Surrogate-model predictions

| Compound | Functional | Remark | Work of separation (WoS) [J m-2] |
|---|---|---|---|
| F-43m NbRuSb(100) on a F-43m AlSb(100) substrate | ML-predicted r2SCAN+rVV10 | - | 2.25 |
| P6_3/mmc TaS2(0001) on an I-42d CuAlTe2(110) substrate | ML-predicted r2SCAN+rVV10 | this method failed a lab check: work of separation | 0.25 |